At the ML-r2SCAN+rVV10 level, the cubic HfMo2(110)/trigonal AlAsO4(01-12) interface shows a minimum interfacial distance of 2.03 Å.

According to ML-r2SCAN+rVV10, Pm-3m VTc(100) on Pm-3m TbMg(111) has a minimum interfacial distance of 2.66 Å.